The following values are all machine-learning estimates of the named functional's results, rather than calculations or measurements. Some random noise has been added.

ML-estimated HSE06 pair binding energy (neutral charge states, negative if unbound) for interstitial O paired with Sc occupying one Ti site at nearest-neighbour distance in rutile TiO2: 0.6 eV.
According to ML-estimated HSE06, the binding energy for a complex of B at an interstitial site and a single Ta interstitial at nearest-neighbour separation in zinc-blende CdTe (remark: all defects neutral) equals about 3.09 eV.
Here the association energy (energy released on pairing, with all species neutral) for the 1NN complex of an extra Sc atom between lattice sites with In substituting for Ga in zinc-blende GaAs is given by ML-estimated HSE06 as 0.6 eV.
At the ML-estimated HSE06 level, the defect-pair binding energy for Zr at a site normally held by Sc in the first coordination shell of a vacancy on the O sublattice in Sc2O3 (Ia-3) (remark: all defects neutral) is -0.7 eV.
Next is a defect pair in bulk 2H-MoS2 with the Co interstitial next to the H interstitial, where ML-estimated HSE06 puts the binding energy (neutral pair relative to its separate neutral parts, positive if bound) at 1.6 eV.
ML-estimated HSE06 | substitutional H on the O site directly beside the Sr-on-Sn substitution in SnO2 | pair dissociation energy (energy needed to split the neutral pair into isolated neutral defects) | about 1.7 eV
For a system consisting of the Zr_i defect immediately neighbouring Y substituting for Sn in SnO, the ML-estimated HSE06 complex binding energy (sum of the two neutral formation energies minus that of the neutral pair) is 0.5 eV.
For the defect-pair binding energy of Zr at a site normally held by Ti adjacent to Cr at an interstitial site in TiO2 (P42/mnm) (remark: all defects neutral), ML-estimated HSE06 yields about 0.7 eV.
For the binding energy (neutral pair relative to its separate neutral parts, positive if bound) for monolayer MoS2 with Se on the S sublattice sitting right next to substitutional Ta on the Mo site, the ML-estimated HSE06 value is about 0.4 eV.
ML-estimated HSE06 predicts the pair binding strength (energy by which the neutral pair lies below its separate neutral constituents) for a single Nb adatom immediately neighbouring Si substituting for W in monolayer WSe2 to be 3.7 eV.
Based on ML-estimated HSE06, the pair binding energy for the C-on-O substitution with C at a site normally held by O as its nearest neighbour in ZnO (remark: all defects neutral) is estimated at about 3.4 eV.
The short answer is that the ML-estimated HSE06 neutral-state binding energy for wurtzite AlN containing the Hf-on-Al substitution and the W interstitial as nearest neighbours is about 0.70 eV.
Result for a pair of adjacent defects in α-quartz SiO2 comprising the Te-on-O substitution and F substituting for O, ML-estimated HSE06 level, complex binding energy (sum of the two neutral formation energies minus that of the neutral pair): about 0.05 eV.
The binding energy (drop in energy from two distant neutral defects to one neutral pair) that ML-estimated HSE06 assigns to an extra Al atom between lattice sites captured by a vacancy left by a missing S atom in zinc-blende ZnS is about 2.99 eV.
ML-estimated HSE06 | Ga substituting for Al immediately neighbouring the Ni_i defect in zinc-blende AlAs | pair binding energy (energy of the isolated neutral defects minus that of the neutral pair) | about 0.4 eV
With exchange and correlation described by ML-estimated HSE06, the complex binding energy (sum of the two neutral formation energies minus that of the neutral pair) for Sb at a site normally held by O as a nearest neighbour of the Fe interstitial in β-Ga2O3 is 1.21 eV.
Checked the ML-estimated HSE06 binding energy (energy released when two neutral defects form a neutral pair) for α-Al2O3 containing N at a site normally held by O and Br substituting for O as nearest neighbours and got about 5.0 eV.
The ML-estimated HSE06 prediction for the binding energy of the As_S substitutional defect and an interstitial Pd atom side by side in MoS2 (P63/mmc) (remark: all defects neutral) is 1.5 eV.
